# Output of a DFT surrogate (not calculations)

Ti2Mg8B5N5 in I-4m2 was studied in ML-r²SCAN, where its magnetic moment equals 0.000 μB/atom.
Zr4Ti4AlFeP4Au2 in P4mm was studied in ML-r²SCAN, where its interband ε2 (1.5 eV) equals 24.9.
a R-3m B6O(10-11)/I4/mmm Bi2O2Te(112) heterostructure, lattice match 3 was studied in ML-r²SCAN+rVV10 with HSE06 band edges, where its conduction offset (film less substrate) equals 1.97 eV.
Sc2Pd5Te in Pbam was studied in ML-r²SCAN, where its highest plasma frequency equals 2.64 eV.